Surrogate-model predictions

ML-estimated HSE06 run on monoclinic Ga2O3, germanium on the gallium site next to zinc replacing a gallium atom (remark: shallow levels aren't counted) finished: transition level for +1/0 relative to the VBM = 0.61 eV